crystal; space group; functional; m_e* [m₀]
Hg(OH)Cl; P212121; ML-r²SCAN; 0.44
triclinic Rb4CrCuBr4Cl4; No. 1; ML-r2SCAN+U+rVV10; 7.9
Li3InP4; Pc; ML-r2SCAN+rVV10; 0.50
monoclinic Na3LiNiRuO6; No. 5; ML-r2SCAN+U; 10.0
orthorhombic RbKPbO3; No. 19; ML-r²SCAN; 0.54
tetragonal Mg4GeO5; No. 87; ML-r2SCAN+rVV10; 0.55
monoclinic Si12H12Cl2InLi; No. 4; ML-r2SCAN+rVV10; 1.02
tetragonal InTaS4; No. 82; ML-HSE06 with spin-orbit coupling where it matters, over all directions; 0.95
triclinic BiN3Se4Cl4; No. 2; ML-r2SCAN+rVV10; 3.2
Ca2MgZr3O9; P4/mmm; ML-r2SCAN+rVV10, without spin-orbit coupling, over all directions; 0.65
rhombohedral Ge3MoO6; No. 148; ML-r2SCAN+U; 1.78
orthorhombic Rb5Na3Si2Mo2O14; No. 33; ML-r²SCAN; 11.7
BaPb8V6O24; P-3m1; ML-r²SCAN; 3.7
monoclinic YS2; No. 14; ML-r2SCAN+rVV10; 0.38
triclinic ZnCo2O4; No. 1; ML-r2SCAN+U; 1.81
cubic CoSbSe; No. 198; ML-r²SCAN; 2.74
triclinic Sr8Ca7Bi2AuO19; No. 1; ML-r²SCAN; 8.7
orthorhombic BaTb2Se4; No. 62; ML-r2SCAN+rVV10; 0.47
tetragonal Na2HgSiTe4; No. 121; ML-r2SCAN+rVV10; 0.248
CrO2(TeO3); Cc; ML-r²SCAN; 4.2
La2YbPt2S8; P1; ML-r2SCAN+rVV10; 6.0
monoclinic NaTlCaLu4O8; No. 13; ML-r²SCAN; 0.85
monoclinic TlAsSe2; No. 14; ML-r2SCAN+rVV10; 0.49
monoclinic Mg2Zr3O8; No. 12; ML-r²SCAN; 1.12